Compound, Symmetry, Case, Theory, Remark, Result
Zr₃Sn₃Sb₄N₄, Fd3̄m, -, ML-r2SCAN meta-GGA, -, mean κ_lat at 300 K with no phonon–isotope scattering (r2SCAN phonon BTE) 3 W/(m K)
"tetragonal Ba₄Sb₂O (001) grown on hexagonal Zr (101̄1), coincidence cell 2", -, -, ML-r2SCAN+rVV10, this method failed a lab check, work of separation (WoS) 1.5 J/m²
Al₅FeAg₂Ge₂S₁₂, I4̄, 300 K, ML-r2SCAN meta-GGA, -, lattice thermal conductivity κl in the absence of isotopic disorder 1.7 W/(m K)
"tetragonal TlInSe₂ (100) contacted by orthorhombic Co₂Si (100), coincidence cell 4", -, -, ML-r2SCAN+rVV10 with HSE06 band edges, this method failed a lab check, φBn 0.1 eV
La₁₅Mg₄In, P4/mmm, -, ML-r2SCAN meta-GGA, -, estimated Eg 0.0 eV
LaNi2Sn, Fm-3m, (111) surface, ML-r2SCAN meta-GGA, -, work function φ 3.0 eV
Au₂Pb/c-BN (001) interface, -, -, ML-r2SCAN with HSE06 band edges, this method failed a lab check, φBn 3.2 eV
InGaP₂, I4̄2d, "carbon substituting for phosphorus, defect formation energy minimized over growth conditions", ML-r2SCAN with HSE06 band edges, further charges may be stable, energy of defect formation with the Fermi level at the gap centre 1.9 eV
Sr2AlRu2VO10, C2, (210) surface, ML-r2SCAN meta-GGA, -, VBM depth below vacuum 5.0 eV
In₀.₃₁₂₅Ga₀.₆₈₇₅As₀.₃₇₅Sb₀.₆₂₅/In₀.₁₈₇₅Al₀.₈₁₂₅As₀.₄₃₇₅Sb₀.₅₆₂₅ heterostructure on a (001) GaSb substrate, -, -, ML-HSE06+SOC, this method failed a lab check, valence-band edge of In₀.₃₁₂₅Ga₀.₆₈₇₅As₀.₃₇₅Sb₀.₆₂₅ above that of In₀.₁₈₇₅Al₀.₈₁₂₅As₀.₄₃₇₅Sb₀.₅₆₂₅ 0.4 eV
AmOS, Cmce, "S–Am antisite pair, charge: 0", ML-r2SCAN meta-GGA, -, energy required to interchange two atoms on nearby lattice sites 6.0 eV
YPd₃/GaAs (100) interface, -, -, ML-r2SCAN meta-GGA, -, γ_int 0.3 J/m²
KAgTe, P4/nmm, "neutral Ag vacancy, Ag-rich", ML-r2SCAN+rVV10, -, formation energy 0.3 eV
AlInGa₄Pd₁₆, Immm, -, ML-r2SCAN meta-GGA, -, G 51 GPa
Mg14ZnGa, Amm2, -, ML-r2SCAN meta-GGA, -, Drude plasma energy ħΩ_p 5.8 eV
Zn₂BPN₄, Pc, vacant nitrogen site, ML-DD-RSH-CAM, further charges may be stable, transition level ε(0/+) measured from the VBM 3.6 eV